Neither calculated nor measured, every value below is a machine-learned model's estimate of what the named method would find. Some random noise has been added.

We report the surrogate HSE06 neutral-state binding energy for a single C atom replacing Te and the Nb interstitial in adjacent positions in the ZnTe (F-43m) lattice as 3.1 eV.
When Ti substituting for Ga and one C atom in place of a host Sb atom in adjacent positions in the zinc-blende GaSb lattice is treated with surrogate HSE06, the pair binding energy (energy of the isolated neutral defects minus that of the neutral pair) is about 1.5 eV.
Surrogate HSE06 puts the binding energy (drop in energy from two distant neutral defects to one neutral pair) for P occupying one N site and one Sb atom in place of a host Al atom side by side in wurtzite AlN at 1.7 eV.
The binding energy that surrogate HSE06 assigns to a complex of the Mn-on-Zr substitution and an empty O lattice site at nearest-neighbour separation in ZrO2 (remark: all defects neutral) is about 3.6 eV.
Within the surrogate HSE06 approximation, the complex binding energy (sum of the two neutral formation energies minus that of the neutral pair) for the nearest-neighbour configuration of Ba substituting for Ti and Sn occupying one Ti site in TiO2 (P42/mnm) takes the value 0.0 eV.
The binding energy (neutral pair relative to its separate neutral parts, positive if bound) obtained with surrogate HSE06 for Bi on the N sublattice as a nearest neighbour of Mg substituting for Ga in GaN is about 1.27 eV.
At the surrogate HSE06 level, the defect-pair binding energy for the first-neighbour pair formed by the Si monovacancy and the Be-on-Zr substitution in zircon, ZrSiO4 (remark: all defects neutral) is 3.1 eV.
Within the surrogate HSE06 approximation, the neutral complex binding energy for the first-neighbour pair formed by substitutional C on the N site and Se on the O sublattice in orthorhombic Si2N2O takes the value 0.4 eV.
The predicted pair binding strength (energy by which the neutral pair lies below its separate neutral constituents) for the first-neighbour pair formed by a single As vacancy and the Pt-on-In substitution in InGaAs2 (P-4m2), using surrogate HSE06, is 0.9 eV.
With exchange and correlation described by surrogate HSE06, the association energy (energy released on pairing, with all species neutral) for the first-neighbour pair formed by interstitial Cr and substitutional H on the O site in InGaZnO4 (P2/m) is 0.8 eV.
Result for a defect pair in In0.5Ga0.5As, with In and Ga in alternate (001) planes (the real alloy is mostly random) with substitutional N on the As site next to the Be_Ga substitutional defect, surrogate HSE06 level, neutral-state binding energy: about 0.0 eV.
Q: What is the surrogate HSE06 binding energy (drop in energy from two distant neutral defects to one neutral pair) for a single F adatom in the first coordination shell of the Re_Mo substitutional defect in monolayer MoS2? A: about 1.0 eV.
Within the surrogate HSE06 approximation, the binding energy (energy released when two neutral defects form a neutral pair) for a single Ba atom replacing Sn directly beside an extra Ni atom between lattice sites in SnO2 takes the value 4.4 eV.
As for zircon, ZrSiO4 with Ga substituting for Si sitting right next to the Si vacancy, the pair dissociation energy (energy needed to split the neutral pair into isolated neutral defects) with surrogate HSE06 comes out at about -0.2 eV.
When Na at a site normally held by Si and Au at an interstitial site side by side in 4H-SiC is treated with surrogate HSE06, the binding energy (cost of moving the two defects far apart, all species neutral) is about 3.8 eV.
Estimated pair dissociation energy (energy needed to split the neutral pair into isolated neutral defects) for a pair of adjacent defects in ZrO2 comprising Ti substituting for Zr and Ti substituting for Zr (surrogate HSE06): about 0.72 eV.
For a system consisting of the Sb monovacancy immediately neighbouring La at a site normally held by Ga in zinc-blende GaSb, the surrogate HSE06 complex binding energy (sum of the two neutral formation energies minus that of the neutral pair) is 2.2 eV.
